Calculated results with some random noise added

Formula, Space group, System, Method, Binding energy (positive if they attract) (Al_B(0) + Be_B(0) + h⁺ → Al_B–Be_B(+1)) [eV]
h-BN, P63/mmc, Al_B-Be_B associate, approximate DFT-HSE06, 0.57